Estimates, from a fitted model

Columns: ML-estimated static dielectric constant; ML-estimated highest phonon frequency [cm⁻¹]; ML-estimated microhardness [gigapascals]; ML-estimated thermal conductivity [W/m·K]
V2Ba4S9: 13.6, 479, 2.10, 0.88
AgGaTe0.12S1.88: 8.8, 364, 2.41, 0.84
W0.98Mo0.02O3 [Pna2_1]: 72, 1079, 7.3, 5.4
Lu1.94Bi0.06SO2: 14.4, 515, 7.6, 6.0
Zr0.3Se0.7Br3.1: 6.7, 300, 0.87, 0.61
La2Zr0.6Ce1.4O7 [Fd-3m]: 24.8, 648, 8.0, 2.87
Be0.6Ni0.4O: 9.6, 866, 10.5, 14.4
NbNdCa2O6: 28.5, 754, 7.2, 1.94
La4Cr2Ni3O12: 21.1, 701, 8.9, 3.28
ScSmS3: 21.4, 359, 3.45, 1.54
calcium magnesium pyrophosphate (CaMgP2O7): 7.9, 1203, 6.1, 2.64
PbKF3: 20.2, 347, 1.15, 1.10
Ta2Y2Li2Si4O17: 10.6, 1091, 8.7, 2.11
Sr3Ta2ZnO9: 32.2, 843, 9.5, 2.32
LaRhF6: 7.5, 595, 3.52, 1.35
Mg3O28Si2Ta6Ti3: 22.6, 966, 10.5, 2.13